Sc<sub>6</sub>Fe<sub>2</sub>Mg (102) surface (I-4m2) / ML-r²SCAN / work function Φ: 3.30 eV